Estimated by a model fitted to DFT

| formula | functional | remark | work of separation [J/m²] |
|---|---|---|---|
| cubic AgCl(100) on top of orthorhombic AlInN2(100) [wurtzite (11-20)] | ML-estimated r2SCAN+rVV10 | - | 1.62 |
| Fm-3m Pt(110) on Ibam Ba2ZnAs2(010) | ML-estimated r2SCAN+rVV10 | this method failed a lab check: work of separation | 2.21 |
| Ta(110) on top of Mo-terminated Mo2B(001) (CuAl2 structure) | ML-estimated r2SCAN+rVV10 | this method has passed no lab check, and failed one on pairs that react | 5.55 |
| hexagonal ZrNi3(0001) on top of CaCu5-type ThIr5(0001) | ML-estimated r2SCAN+rVV10 | - | 5.39 |
| bcc W(111) on top of rhombohedral ZnTiO3(0001) | ML-estimated r2SCAN+rVV10 | this method failed a lab check: work of separation | 2.28 |
| tetragonal Co2B(110) on top of tetragonal La2O2Te(101) | ML-estimated r2SCAN+rVV10 | this method failed a lab check: work of separation | 1.37 |
| WC-type ZrTe(10-11) on top of cubic ScPtSb(110) | ML-estimated r2SCAN+rVV10 | this method failed a lab check: work of separation | 1.93 |
| hexagonal Ru(10-10) on top of rock-salt KI(110) | ML-estimated r2SCAN+rVV10 | this method failed a lab check: work of separation | 0.82 |
| Fm-3m CaS(100) on R-3m Ba2PCl(10-14) | ML-estimated r2SCAN+rVV10 | - | 0.52 |
| cubic FeRh(110) on top of hexagonal Co(10-10) | ML-estimated r2SCAN+rVV10 | - | 4.85 |
| Cmcm TiSi2(010) on P4/mmm MnPd(110) | ML-estimated r2SCAN+rVV10 | - | 3.32 |
| α-Ti3SiC2(10-12) on top of tetragonal Cs2HgO2(001) | ML-estimated r2SCAN+rVV10 | this method failed a lab check: work of separation | 1.19 |
| orthorhombic CoB(001) on top of orthorhombic Mo2C(010) | ML-estimated r2SCAN+rVV10 | - | 4.88 |
| cubic ZrRu(100) on top of bcc W(100) | ML-estimated r2SCAN+rVV10 | - | 7.51 |
| C15 LuIr2(111) on top of orthorhombic ZrPtGe(001) | ML-estimated r2SCAN+rVV10 | - | 3.86 |
| Cmcm BaPd(010) on I41/amd ZrSiO4(110) | ML-estimated r2SCAN+rVV10 | this method failed a lab check: work of separation | 0.71 |